* EuBO<sub>3</sub> in P3m1, trigonal: ML-r2SCAN hole mass 3.16 m_e
* MgCr<sub>2</sub>O<sub>4</sub> in Cm, monoclinic: ML-r²SCAN+U (remark: without LO-TO splitting) highest zone-center phonon 676 cm-1
* amorphous Hf1O1.71N0.19 on 4H-SiC: ML-r²SCAN with hybrid band edges (remark: a learned potential made the glass; this method failed a lab check) electron barrier 0.63 eV
* InP<sub>0.5</sub>As<sub>0.5</sub>/indium phosphide heterojunction, (001) orientation, at the in-plane lattice constant of GaP: ML-HSE06 + spin-orbit coupling (remark: this method failed a lab check) electron barrier from the first layer into the second 0.22 eV
* RbSr3Zn3Si20 in P42/mmc, (100) surface: ML-r2SCAN surface energy 0.92 J/m2
* Tl<sub>3</sub>InSb<sub>2</sub>Te<sub>2</sub>Se<sub>4</sub> in P2/m, monoclinic: ML-r2SCAN predicted band gap 0.33 eV
* Pu<sub>2</sub>NiH<sub>24</sub>C<sub>38</sub> in C222, orthorhombic: ML-r²SCAN+rVV10 formation energy 0.03 eV/atom
* Ca3MgPtS6 in R-3c: ML-r2SCAN hole mass 1.30 m_e
* Mg<sub>3</sub>ZnGe<sub>2</sub>Se<sub>2</sub>S<sub>6</sub> in Pnma, orthorhombic, S<sub>i</sub> center, in the growth regime where the defect forms most readily: ML-r²SCAN with HSE06 band edges (remark: further charges may be stable) formation energy with Fermi level in mid gap 1.45 eV
* amorphous La62Hf38 oxide: ML-r²SCAN with HSE06's shift (remark: a learned potential made the glass; this method failed a lab check) predicted Tauc gap 5.30 eV
* NaNb3O8 in Ibam: ML-r2SCAN (remark: without LO-TO splitting) highest zone-center phonon 877 cm-1
* ZrSi<sub>2</sub>N<sub>4</sub> (11-20) surface in P6<sub>1</sub>, hexagonal, from the bulk band edges: ML-HSE06 ionization potential 6.09 eV
* RbBa<sub>2</sub>AsO in Pnma, orthorhombic: ML-r²SCAN+rVV10 electron effective mass 0.35 m_e
* lead(001)/zinc gallate (001) (spinel type) stack: ML-r²SCAN+rVV10 (remark: this method failed a lab check) work of separation 0.59 J/m²
* Sc2Tl3Cu2SnF20 in I-4m2: ML-r2SCAN plasma frequency 0.90 eV
* ordered MgBr<sub>0.5</sub>Cl<sub>1.5</sub> in R-3m, rhombohedral, Al<sub>Mg</sub> center: ML-HSE06 (remark: further charges may be stable) transition level above valence band (+1/0) 5.00 eV